Machine-learning estimates for real and hypothetical materials:

a-WGaSe (atomic ratio W:Ga:Se = 13:6:81) was studied in ML-r²SCAN+rVV10 (remark: a learned potential made the glass), where its formation energy equals -0.23 eV/atom.
A (0001)-oriented surface of CeIn2 (P6/mmm, No. 191) was studied in ML-DFT-r2SCAN, where its WF equals 2.69 eV.
Ta4C5 (I4/m, No. 87) was studied in ML-DFT-r2SCAN, where its electron-phonon resistivity at 300 K equals 34.1 uOhm cm.
amorphous Mo76Zr24 oxide was studied in ML-r²SCAN+rVV10 (remark: a learned potential made the glass), where its modulus of elasticity in tension equals 50.2 GPa.